monoclinic Hf3Mn2Ga4(100) surface [C2/m, #12]; ML-r²SCAN; surface energy σ 1.8 J/m2